Surrogate-model predictions

SiC, interstitially diffusing He [+2], 4H; surrogate r2SCAN; migration barrier 2.16 eV